Surrogate-model predictions

Crystal, Theory, Work of interfacial separation [J/m²]
Ccce AuSn4(010) on Pnma TiB(001), estimated r2SCAN+rVV10, 2.81
MAX-phase Zr2InN (0001) with a tetragonal Ta2Ni (110) overlayer, estimated r2SCAN+rVV10, 4.5
tetragonal Co2B (101) with a cubic AcH2 (110) overlayer, estimated r2SCAN+rVV10, 1.99
P63/mmc BN(0001) on Pnnm PtO2(100), estimated r2SCAN+rVV10, 0.54